Surrogate-model predictions

{"formula": "P6422 TaSi2(10-10) on Cmcm BaPd(010)", "xc": "surrogate r2SCAN+rVV10", "work of separation per unit area [J/m^2]": 1.8}
{"formula": "cubic YB12(100) on cubic Cu3Au(100)", "xc": "surrogate r2SCAN+rVV10", "work of separation per unit area [J/m^2]": 3.5}
{"formula": "trigonal TiTe2(0001) on orthorhombic NbB(010)", "xc": "surrogate r2SCAN+rVV10", "work of separation per unit area [J/m^2]": 2.1}
{"formula": "I4/mcm Mo5Ge3(100) on R-3m MgCN2(01-12)", "xc": "surrogate r2SCAN+rVV10", "remark": "this method failed a lab check: work of separation", "work of separation per unit area [J/m^2]": 0.8}
{"formula": "PdSi(011)/Au(001) interface", "xc": "surrogate r2SCAN+rVV10", "remark": "this method has passed no lab check, and failed one on pairs that react", "interface separation energy [J/m^2]": 2.5}
{"formula": "tetragonal CuAl2(110) on tetragonal YB4(110)", "xc": "surrogate r2SCAN+rVV10", "work of separation per unit area [J/m^2]": 2.8}
{"formula": "orthorhombic FeB(110) on orthorhombic BaZnOS(010)", "xc": "surrogate r2SCAN+rVV10", "remark": "this method failed a lab check: work of separation", "work of separation per unit area [J/m^2]": 0.9}
{"formula": "P63/mmc Hf2S(0001) on Fddd TiSi2(111)", "xc": "surrogate r2SCAN+rVV10", "work of separation per unit area [J/m^2]": 3.8}